Properties predicted by machine learning (not simulated directly)

[ML-r2SCAN+rVV10 with HSE06 band edges] cubic AlAs(110) on top of orthorhombic FeP2(010): valence band offset of AlAs with respect to FeP2 = 0.17 eV